Estimates for ideal, clean interfaces

When Cd(0001) deposited on W2C(010) is calculated with ML-r2SCAN+rVV10, the work of separation W_sep is 2.3 J/m².